Estimates, from a fitted model

Columns: ML-estimated bandgap [eV]; ML-estimated bulk modulus [gigapascals]
Cs2Mg2Cr3PbO13, 2.22 36
As0.9LaMnOP0.1 (P4/nmm), 1.03 72
NaInSe0.73S1.27, 2.67 46
Ce3Si2Se8F, 1.97 54
WO1.58F1.42, 1.83 90
Sn2SbS1.6Se0.4I3, 1.55 20
Bi4GeSe3.9Te0.1O12, 3.16 55
Mo0.22W0.78S2 (molybdenum tungsten sulfide), 2.08 57
K2RbVO4 (potassium rubidium vanadium oxide), 3.99 33
InSmS3, 1.65 78
Cd(YTe2)2, 1.19 45
PrTl0.95Ag0.05Te4 (praseodymium thallium silver telluride) (P4/nbm), 0.56 33
In0.08Ga0.92Sb (indium gallium antimonide), 0.64 55
LiGa0.98Sc0.02Te2 (lithium gallium scandium telluride), 2.09 31
Sn0.29Ge0.71Se (Pnma), 1.04 35
MnNa2Se6Si2, 2.35 27